Estimates, from a fitted model

For each compound: ML-estimated band gap [electron volts]; ML-estimated modulus of compression [GPa]
KAgS 1.87 32.6
Ag3O0.6S0.4I 1.07 47.4
RbAg5(AsS4)2 1.99 39.2
Sr2TbInSe5 2.30 46.2
Ir0.335Al0.335Se2 1.17 44.6
Sr3GdCrO6 3.07 125
P0.23Ge0.77 0.62 53
P4N3Cl10.45Br0.55 [R3] 3.65 9.4
NaNdTe3W4O16 2.79 57
KAs2I3O13 3.90 32.1
K0.7Cs0.3Br 6.92 14.4
ZrS1.8O0.2 [P-3m1] 1.86 40.3
ZnMgSnSe4 1.97 35.6
NaP0.99Se0.01O2 5.42 35.4
NaAs2CuSe4 [Cmcm] 1.36 26.7
Zn0.21Mg0.79In2O4 3.70 164
PBi(SO4)2 3.99 36.4
Ca2CdSbAs 1.07 45.7
Mg0.29Zn0.71WO4 3.89 155
CsEuSnS4 1.71 23.8
NaSb(AsS3)2 1.96 21.0
AgAl0.1Ga0.9O2 2.62 162
RbHgAsSe3 1.83 18.6
Rb2NaScI6 2.83 13.2
Ho0.1Lu0.9VO4 3.74 144
Cs1.4Rb0.6PdBr6 1.50 12.2
K2Mo0.8W0.2Cl6 [C2/m] 1.66 16.6
W0.92Ru0.08Se2 1.41 50
Cs2In2Se5 2.19 17.2
ScNb2NO5 2.52 197
Mn0.15Cd0.85Cl2 4.97 26.1
Na0.15Li0.85TaO3 [R3c] 4.47 140